Approximate values: calculated results with some random noise added.

The E_bind (Sc_Hf× + Liᵢ• ⇌ (Sc_Hf-Liᵢ)•, positive = bound) obtained with approximate PBE0 for the Sc-Li pair (Sc_Hf–Liᵢ) in m-HfO₂ is 0.22 eV.
With the approximate r2SCAN functional, the E_bind (Hf_In• + Sn_Ga• ⇌ (Hf_In-Sn_Ga)••, positive = bound) for the Hf-Sn pair (HfIn–SnGa) in monoclinic ZnGaInO₄ (P2/m, #10, alloy in an ordered configuration) (remark: Hf_In–Sn_Ga(+2) can rearrange into a lower defect) works out to 0.05 eV.
Note that the approximate r2SCAN E_bind (Ti_Si× + v_Si× ⇌ (Ti_Si-v_Si)×, positive = bound) for the Ti-vacancy pair (TiSi–VSi) in 4H-SiC (P6₃mc, #186) (remark: Ti_Si–v_Si(0) can rearrange into a lower defect; Ti_Si–v_Si can rearrange into a lower defect; v_Si can rearrange into a lower defect) is 0.22 eV.
The approximate r2SCAN value of the E_bind (Al_La× + Ge_La• ⇌ (Al_La-Ge_La)•, positive = bound) for the Al-Ge pair (AlLa–GeLa) in hexagonal La₂O₃ is about -0.02 eV.
Approximate HSE06 | Ti on Hf's site next to Zr on Hf's site in monoclinic HfO2 (P21/c) | E_bind (Ti_Hf′ + Zr_Hf× ⇌ (Ti_Hf-Zr_Hf)′, positive = bound) | -0.35 eV
In the approximate HSE06 description of the Al-vacancy pair (AlTi–VO) in tetragonal TiSrO₃ (remark: sensitive to the host's soft mode; the perfect host can distort, which the reference lacks), the E_bind (Fermi level in the middle of the gap, positive = bound) is 0.09 eV.
Going by approximate r2SCAN, the E_bind (Y_La× + v_La′′′ ⇌ (Y_La-v_La)′′′, positive = bound) for the Y-vacancy pair (YLa–VLa) in hexagonal La₂O₃ (P-3m1, #164) should be about 0.41 eV.
